Compound; Symmetry; System; Theory; Remark; Result
non-crystalline ZrB (atomic ratio Zr:B = 13:87); -; -; ML-r2SCAN; "a learned potential made the glass; the modulus is about 15% above a fully relaxed glass's"; E 242 GPa
non-crystalline Zr15.1La9Sc9Ta2.9O64.2; -; -; ML-r²SCAN+rVV10; a learned potential made the glass; volumetric mass density 5.7 g/cm³
Ga0.0625Al0.9375Sb–Zn0.9375Hg0.0625Te heterointerface (substrate: GaSb(001)); -; -; ML-HSE06+SOC; this method failed a lab check; VBM of the first layer relative to the second layer 0.3 eV
Fm-3m Cu(100) deposited on R-3 CaPdF6(01-12); -; -; ML-r²SCAN+rVV10 with HSE06 band edges; this method failed a lab check; ΦBn 0.9 eV
Sr4P2O; I-42d; (100) facet; ML-r²SCAN+rVV10; -; valence band maximum below the vacuum level 3.0 eV
Sn2S3; Pnma; S and Sn on each other's sites, charge: 0; ML-r²SCAN+rVV10; -; antisite pair formation energy (nearby sites) 3.1 eV
K2Na2Al2GeO7; P42/mcm; -; ML-r2SCAN; -; E_f -2.4 eV/atom
La in Pd at 600 K; -; -; ML-r2SCAN; -; free energy of solute segregation to grain boundaries -0.9 eV
non-crystalline Hf–Zr–Al–O–N (21.6 at.% Hf, 13.1 at.% Zr, 3.9 at.% Al, 33.8 at.% O and 27.6 at.% N); -; -; ML-r²SCAN+rVV10; a learned potential made the glass; volumetric mass density 8.0 g/cm³
Bi2Se2S; R-3m; pair of S_Se and Se_S antisite defects, charge: 0; ML-r²SCAN+rVV10; -; antisite pair formation energy (nearby sites) 0.1 eV
HfNiN2; I4_1/amd; (101) facet, from the bulk band edges; ML-HSE06; -; valence band maximum below the vacuum level 5.3 eV
Au3Ni5; Cmmm; (001) facet; ML-RPBE; -; RPBE-calculated oxygen adsorption energy ΔE_O* 2.2 eV